Surrogate-model predictions

[ML-estimated r²SCAN+rVV10] tetragonal yttrium disilicide (103) on tetragonal Hf5Te4(110): ideal work of separation (W_sep) = 1.08 J/m²
[ML-estimated r²SCAN+rVV10] orthorhombic iron monoboride (001) on tetragonal dititanium nitride (111): ideal work of separation (W_sep) = 4.25 J/m²